Output of a DFT surrogate for possibly hypothetical materials:

| crystal | space group | theory | hole effective mass in the ab plane [m_e] |
|---|---|---|---|
| La3BiTe6 | R-3 | ML-r2SCAN+rVV10 | 1.5 |
| La3YS6 | R-3 | ML-r2SCAN+rVV10 | 2.7 |